Surrogate-model predictions

- α-quartz SiO2, complex of a strontium atom occupying a silicon site and an oxygen vacancy: ML-predicted HSE06 pair binding energy at total charge -2 1.27 eV
- θ-Al2O3, 1NN complex of a single Cu interstitial with F at a site normally held by O: estimated HSE06 (remark: shallow levels aren't counted) ε(+2/0) above the valence band maximum 4.86 eV